According to ML-r2SCAN with hybrid band edges, amorphous Al0.7La0.3O1.5 deposited on 1L WS2 (remark: a learned potential made the glass; this method failed a lab check) has an electron tunneling barrier of 2.66 eV.
At the ML-r2SCAN+rVV10 level, amorphous P80Al12Y8 oxynitride with 23% N (remark: a learned potential made the glass) shows a mass density of 2.83 g/cm³.
According to ML-r2SCAN, ZnCdSeS (#2) has a formation energy per atom of -0.81 eV atom⁻¹.
According to ML-r2SCAN+rVV10 with HSE06 band edges, a Sn monovacancy in tin selenide (#62) (under the most favorable growth conditions for the defect) (remark: further charges may be stable) has a defect formation energy at mid-gap of 0.64 eV.
At the ML-r2SCAN level, Ti3Mn2O8 (100) (#2) shows a γ_surf of 0.86 J m-2.
At the ML-r2SCAN on a learned potential's paths level, Zn vacancy hopping in ZnSc (#63) (path: the easiest) shows a diffusion energy barrier of 0.57 eV.
At the ML-r2SCAN+rVV10 level, amorphous SiN0.695 (2.413 g/cm3) (remark: a learned potential made the glass) shows a Young's modulus of 152 GPa.
At the ML-r2SCAN level, amorphous Sn17.6Zn12.4Zr7.5O62.5 (remark: a learned potential made the glass) shows a static dielectric constant of 16.2.